Machine-learning estimates, not calculations

crystal & method & remark & W_sep [J m⁻²] \\
\hline
Zr-terminated SrZrO₃ (101) covered by Ca (001) & ML-predicted r²SCAN+rVV10 & this method failed a lab check: a work of adhesion's change between two substrates & 1.11 \\
R-3m NaLuS2(10-14) on Cmc21 Rb2Se3(010) & ML-predicted r²SCAN+rVV10 & - & 0.55 \\
MoB (110) covered by TiN (001) & ML-predicted r²SCAN+rVV10 & this method has passed no lab check, and failed one on pairs that react & 1.9 \\
C2/c SrAl₄O₇ (100) covered by P6₃/mmc Ti₃Al (101̄0) & ML-predicted r²SCAN+rVV10 & this method failed a lab check: work of separation & 2.09 \\
P4₂/mnm SnO₂ (100) covered by Pm3̄m Sc₃InN (100) & ML-predicted r²SCAN+rVV10 & this method failed a lab check: work of separation & 4.8 \\